Y2Sc4Ti3Si9Ir12 [P-4m2], (113) surface | ML-DFT (PBEsol) | work function 4.16 eV
GeO2 [P42/mnm], O-site N | ML-hybrid DFT (HSE06) (remark: further charges may be stable) | transition level above valence band (0/-1) 2.25 eV
Sn [I41/amd], single copper impurity atom | ML-DFT (r2SCAN) | heat of solution from its element 0.75 eV
MgTe/Hg0.4375Cd0.5625Te on ZnTe(001) | ML-HSE06+SOC (remark: this method failed a lab check) | hole barrier from the first layer into the second -1.00 eV
Cd solute in W at 800 K | ML-DFT (r2SCAN) | free energy of segregation to grain boundaries -1.42 eV
HMg10Al2 [P2/m], (120) facet | ML-DFT (r2SCAN) | work function 3.75 eV
junction between gallium arsenide and ZnSe0.9375S0.0625, (110) orientation, at the in-plane lattice constant of GaAs | ML-HSE06+SOC (remark: this method failed a lab check) | electron barrier from the first layer into the second 0.05 eV
nickel disilicide (111) (Fm-3m) contact on indium phosphate (112) (Cmcm) | ML-r2SCAN+rVV10 with HSE06 band edges (remark: this method failed a lab check) | electron barrier 1.08 eV
amorphous Ge59Sn8W20Se13 | ML-r2SCAN with HSE06's shift (remark: a learned potential made the glass; this method failed a lab check) | predicted Tauc gap 1.01 eV
lanthanum chromite (100) (Pnma)/magnesium heptaboride (011) (Imma) junction | ML-r2SCAN+rVV10 (remark: this method failed a lab check) | work of separation 2.36 J/m²
Cu3Au(111) on GeO2(0001) (quartz structure) | ML-r2SCAN+rVV10 with HSE06 band edges | electron barrier 0.52 eV
TiPoO4 [Pnc2] | ML-DFT (r2SCAN) | electron effective mass 2.00 electron masses